Estimated by a model fitted to DFT

formula & space group & system & functional & remark & result \\
\hline
polar orthorhombic HfO2 & Pca21 & Al_Hf substitution paired with Lu at a Hf site & ML-estimated HSE06 & - & binding energy (positive if they attract) (Fermi level at the host's own trapped hole's level) 1.24 eV \\
wurtzite GaN & P63mc & Be_Ga-Ga_i complex & ML-HSE06 & shallow levels aren't counted & depth of the +2/0 level below the CBM 0.26 eV \\
bixbyite In2O3 & Ia-3 & one As atom in place of a host O atom immediately neighbouring the Zn_In substitutional defect & estimated HSE06 & shallow levels aren't counted & transition level above valence band (0/-1) 2.48 eV \\
monoclinic ZrO2 & P21/c & nearest-neighbour configuration of Ag on the Zr sublattice and a single Sc atom replacing Zr & estimated HSE06 & - & binding energy of the neutral pair 0.81 eV \\
LiTaO3 & R3c & substitutional Se on the O sublattice diffusing with a O vacancy [+2], rhombohedral & ML-estimated r2SCAN & - & migration barrier 2.37 eV \\
litharge-type SnO & - & Hf occupying one Sn site next to Ge at a site normally held by Sn & ML-HSE06 & - & fixed-charge binding energy (q = 0) 0.05 eV \\
MgO & Fm-3m & one C atom in place of a host O atom and Na at an interstitial site side by side & estimated HSE06 & - & fixed-charge binding energy for C_O(-2) + Na_i(+1) → C_O–Na_i(-1) 1.4 eV \\
Y2O3 & - & vacancy-assisted Ba on Y sites (with V_Y) carrying total charge -4, bixbyite & ML-predicted HSE06 & - & activation energy for migration 2.71 eV \\
2H-WS2 & P63/mmc & P_S-Li_i pair & estimated HSE06 & - & neutral binding energy 2.02 eV \\
rutile SnO2 & P42/mnm & Hf on Sn's site next to interstitial K & ML-estimated HSE06 & - & binding energy evaluated at mid-gap 0.15 eV \\
zircon, ZrSiO4 & - & Sr on Si's site next to Y on Si's site & surrogate HSE06 & shallow levels aren't counted & (0/-1) level measured from the valence band maximum 1.21 eV \\
β-Si3N4 & P63/m & complex of the Be_Si substitutional defect and the Be-on-Si substitution at nearest-neighbour separation & estimated HSE06 & - & binding energy with pair and constituents neutral 1.16 eV \\
sphalerite (ZnS) & - & Ag substituting for Zn next to a N interstitial & surrogate HSE06 & - & energy released by the reaction Ag_Zn(-1) + N_i(+1) → Ag_Zn–N_i(0) 0.92 eV \\
θ-Al2O3 & - & mobile interstitial Cu, q = +2 & ML-predicted r2SCAN & - & migration enthalpy 0.32 eV \\
rhombohedral LaAlO3 & R-3c & B on Al's site next to a vacancy of Al & surrogate HSE06 & - & equilibrium binding energy at the valence band's top -0.14 eV \\
ZnTe & F-43m & Fe-on-Zn substitution immediately neighbouring the Ge-on-Zn substitution & ML-HSE06 & - & pair binding energy for a Fermi level at the valence band's top -0.01 eV \\